Estimated by a model fitted to DFT

crystal, method, remark, W_sep [J m⁻²]
Mo(110) on top of Ti2N(110), estimated r2SCAN+rVV10, -, 4.01
MoC(10−10) (tungsten carbide structure)/Hf(0001) interface, estimated r2SCAN+rVV10, "this method has passed no lab check, and failed one on pairs that react", 5.82
Immm CsS(101) on Ama2 Sr2SnS4(010), estimated r2SCAN+rVV10, -, 0.65
LaSn3(110) on top of Cu3NbSe4(110), estimated r2SCAN+rVV10, this method failed a lab check: work of separation, 1.25